Pt2Ge–AlP(110) interface by ML-DFT (r2SCAN) → interface energy 0.19 J/m2